Estimates for ideal, clean interfaces

We ran estimated r2SCAN+rVV10 on I4/mcm Mo₅Si₃(100) deposited on Fm3̄m Pt(100) and found that its work of separation is 5.19 J/m².
When Pm3̄m LaPb₃(100) deposited on P4₂/nmc HfO₂(001) is calculated with estimated r2SCAN+rVV10 (remark: this method failed a lab check: work of separation), the work of separation is 1.26 J/m².
We ran estimated r2SCAN+rVV10 on Pm-3m MgAu(100) on Pbcn AlTaO4(010) (remark: this method failed a lab check: work of separation) and found that its work of separation is 1.68 J/m².
When Pm-3n Nb3Pt(100) on Cmcm LaRh(010) is calculated with estimated r2SCAN+rVV10, the work of separation is 2.82 J/m².
When P4/n SrBr₂(100) deposited on R3̄m NaInSe₂(011̄2) is calculated with estimated r2SCAN+rVV10, the work of separation is 0.64 J/m².
When I4/mmm Y2BiO2(001) on Pm-3m NbIr3(110) is calculated with estimated r2SCAN+rVV10, the work of separation is 3.81 J/m².
When P6₃/mmc MnSb(101̄1) deposited on P4/mbm Nb₃B₂(100) is calculated with estimated r2SCAN+rVV10, the work of separation is 3.32 J/m².
We ran estimated r2SCAN+rVV10 on P6/mmm AlB₂(0001) deposited on P6₃/mmc Cd(0001) and found that its work of separation is 1.14 J/m².
We ran estimated r2SCAN+rVV10 on P4̄2₁c Pd₄S(001) deposited on Fd3̄m LuRh₂(110) and found that its work of separation is 4.12 J/m².
We ran estimated r2SCAN+rVV10 on Ce(001) on WSi2(110) (molybdenum disilicide structure) (remark: this method has passed no lab check, and failed one on pairs that react) and found that its work of separation is 3.08 J/m².
When P3₁21 AlPO₄(0001) deposited on R3̄m LiCoO₂(0001) is calculated with estimated r2SCAN+rVV10, the work of separation is 2.37 J/m².
We ran estimated r2SCAN+rVV10 on R-3c LaCuO3(01-12) on Pnma SrRuO3(010) and found that its work of separation is 3.52 J/m².